Surrogate-model predictions

Crystal  Functional  Remark  Work of separation [J/m²]
R-3c Ni3C(10-14) on Fd-3m HfMo2(111)  surrogate r2SCAN+rVV10  -  5.3
bcc Na (111)/bcc Ta (111) interface  surrogate r2SCAN+rVV10  -  1.4
hexagonal Zr<sub>3</sub>Al<sub>3</sub>C<sub>5</sub> (0001)/tetragonal CoGa<sub>3</sub> (111) interface  surrogate r2SCAN+rVV10  -  2.3
orthorhombic PtGe (001)/cubic LaRh<sub>2</sub> (100) interface  surrogate r2SCAN+rVV10  -  3
P4/mmm BaNb4O6(100) on P4/nmm BiOI(001)  surrogate r2SCAN+rVV10  this method failed a lab check: work of separation  0.8
Pm-3m NdCd(110) on Fd-3m LuIr2(111)  surrogate r2SCAN+rVV10  -  3.3
Ni(001) on ZrSiO4(101) (zircon structure)  surrogate r2SCAN+rVV10  this method failed a lab check: a work of adhesion's change between two substrates  1.5
Pnma Ir2Si(010) on I4/mmm TiGa3(112)  surrogate r2SCAN+rVV10  -  3.9
Cu(001) on AlF3(11−20) (rhombohedral trifluoride structure)  surrogate r2SCAN+rVV10  this method failed a lab check: a work of adhesion's change between two substrates  0.3
tetragonal V<sub>3</sub>B<sub>2</sub> (100)/TiSi<sub>2</sub> (010) [Fddd] interface  surrogate r2SCAN+rVV10  -  4.6
cubic BaSe (100)/chalcopyrite CuBS<sub>2</sub> (101) interface  surrogate r2SCAN+rVV10  -  0.9
cubic CsPbBr<sub>3</sub> (110)/cubic MgAl<sub>2</sub>O<sub>4</sub> (110) interface  surrogate r2SCAN+rVV10  -  0.6
rhombohedral Ni<sub>3</sub>S<sub>2</sub> (01-12)/cubic CdS (110) interface  surrogate r2SCAN+rVV10  this method failed a lab check: work of separation  1.1
P-3m1 Ba5Ta4O15(0001) on Fm-3m CsF(100)  surrogate r2SCAN+rVV10  -  0.6
cubic HfO<sub>2</sub> (111)/rhombohedral MoS<sub>2</sub> (0001) interface  surrogate r2SCAN+rVV10  -  0.4
cubic TmAu (110)/orthorhombic Si<sub>2</sub>N<sub>2</sub>O (100) interface  surrogate r2SCAN+rVV10  this method failed a lab check: work of separation  3.1
TiSi2-type RuAl<sub>2</sub> (001)/rhombohedral TlBiTe<sub>2</sub> (0001) interface  surrogate r2SCAN+rVV10  -  0.9
Pnnm NiSb2(010) on Cmcm ScGe(111)  surrogate r2SCAN+rVV10  -  1.3
trigonal SrMg<sub>2</sub>Sb<sub>2</sub> (0001)/cubic InSb (111)A interface  surrogate r2SCAN+rVV10  -  0.9
tetragonal TiH<sub>2</sub> (101)/trigonal HfS<sub>2</sub> (0001) interface  surrogate r2SCAN+rVV10  this method failed a lab check: work of separation  0.6
I4/mcm V5Si3(110) on Fm-3m TiN(100)  surrogate r2SCAN+rVV10  -  2.7
Ni (001) on WO<sub>2</sub> (100)  surrogate r2SCAN+rVV10  this method has passed no lab check, and failed one on pairs that react  2.6
Pt (111) on MgTiO<sub>3</sub> (10−14)  surrogate r2SCAN+rVV10  this method failed a lab check: a work of adhesion's change between two substrates  1.1
rock-salt CdO (100)/cubic MnS (100) interface  surrogate r2SCAN+rVV10  -  0.9
CsCl-type PrCd (111)/L10 MnPt (101) interface  surrogate r2SCAN+rVV10  -  2.8
orthorhombic LaRh (010)/hexagonal Hf<sub>5</sub>Ge<sub>3</sub> (0001) interface  surrogate r2SCAN+rVV10  -  2.2
Fm-3m YSe(100) on Fd-3m Si(100)  surrogate r2SCAN+rVV10  this method failed a lab check: work of separation  1.7
rhombohedral PdCoO<sub>2</sub> (01-12)/zinc-blende ZnTe (110) interface  surrogate r2SCAN+rVV10  this method failed a lab check: work of separation  0.9
monoclinic TiO (20-1)/cubic TaC (100) interface  surrogate r2SCAN+rVV10  -  1.9
Fm-3m Co(110) on Fm-3m Al(100)  surrogate r2SCAN+rVV10  -  4.2
hexagonal Hf (0001)/rhombohedral RbNdS<sub>2</sub> (10-14) interface  surrogate r2SCAN+rVV10  this method failed a lab check: work of separation  1.2
cubic LaRh<sub>2</sub> (111)/tetragonal Bi<sub>2</sub>OS<sub>2</sub> (001) interface  surrogate r2SCAN+rVV10  this method failed a lab check: work of separation  1.6